# Learned estimates of DFT results for real and hypothetical materials (not calculations)

We ran ML-r2SCAN on HgH$_{10}$C$_{6}$O$_{2}$ (space group P2$_{1}$/c) and found that its formation energy is -0.3 eV/atom. We ran ML-r2SCAN on Na3Cu7P4 (space group C2/c) and found that its formation energy is -0.3 eV/atom. We ran ML-r2SCAN on LuNb$_{3}$O$_{6}$ (space group P6$_{3}$/mcm) and found that its formation energy is -3.0 eV/atom. When Ti$_{3}$Ni$_{12}$Sb (space group C2) is calculated with ML-r2SCAN+rVV10, the formation energy is -0.4 eV/atom. We ran ML-r2SCAN on C3A (space group R$\bar{3}$c) and found that its formation energy is -3.2 eV/atom. We ran ML-r2SCAN+U on Mg24Zn4LuV3O32 (space group Fmmm) and found that its formation energy is -2.8 eV/atom. We ran ML-r2SCAN+rVV10 on SrLa$_{3}$SnBi$_{3}$Te$_{16}$ (space group I$\bar{4}$m2) and found that its formation energy is -0.9 eV/atom. We ran ML-r2SCAN on La$_{8}$Zn$_{7}$C$_{8}$Bi (space group Cm) and found that its formation energy is -0.4 eV/atom.